compound & method & remark & interfacial cleavage energy [J/m²] \\
\hline
Y (0001)–CaWO$_{4}$ (001) interface & ML-r2SCAN+rVV10 & this method failed a lab check & 2.09 \\